These calculated values have been blurred a little, so none is exact.

The approximate DFT (r2SCAN) result for the average segregation energy per defect of a Σ5(310) grain boundary in Cu with S at interstitial site 1 and O at interstitial site 3 is -1.2 eV.
The average segregation energy per defect obtained with approximate DFT (r2SCAN) for a Σ19(116) grain boundary in W with substitutional S at the loose site is -2.9 eV.
Based on approximate DFT (r2SCAN), the average segregation energy per defect for a Σ19(331) grain boundary in Rh with substitutional F at the loose site is estimated at about -2.63 eV.
The approximate r²SCAN (Ansatz) result for the average segregation energy per defect of a Σ19(331) CSL boundary in Co with F solute in interstitial void 1 is -2.1 eV.
For the H-decorated Σ11(113) boundary in Ir (interstitial position 1), we find the approximate r²SCAN (Ansatz, on a learned potential's structure, mesh ang: 32) average segregation energy per defect to be -0.1 eV.
Entry for a Ru (10-12) grain boundary with S at interstitial site 1 and C at interstitial site 3: approximate DFT (r2SCAN) average segregation energy per defect = about -1.08 eV.
Estimated average segregation energy per defect for the Ru (10-11) GB with B interstitials at sites 1 and 3 (approximate DFT (r2SCAN)): about -1.45 eV.
The average segregation energy per defect obtained with approximate r²SCAN (Ansatz, relaxing) for the Cu Σ5(310) GB with interstitial S (site 1) and substitutional O (large-volume site) is about -1.14 eV.
Approximate r²SCAN (Ansatz, relaxing) | a Cu Σ3(111) grain boundary with vacancies at both the loose site and the tight site (4-fold supercell) | average segregation energy per defect | about -0.16 eV
Based on approximate r²SCAN (VASP, on a learned potential's structure, cutoff ev: 450, mesh ang: 32, semicore: True), the average segregation energy per defect for the Ru grain boundary on (10-15) with its loosely packed Ru atom replaced by S is estimated at about -1.16 eV.
Entry for a Σ3(111) grain boundary in Mo with S for its tight atom: approximate LDA (VASP, on a learned potential's structure) average segregation energy per defect = about -2.29 eV.
The approximate r²SCAN (VASP, on a learned potential's structure, mesh ang: 32) prediction for the average segregation energy per defect of a Σ13(134) Mo grain boundary with O at interstitial site 2 is about -2.72 eV.
Estimated average segregation energy per defect for the W Σ3(112) GB with interstitial C at site 1 (approximate r²SCAN (Ansatz, relaxing)): -1.7 eV.
With the approximate r²SCAN (Ansatz, relaxing) functional, the average segregation energy per defect for a (11-22) grain boundary in Ru with S for its roomy atom works out to -1.15 eV.
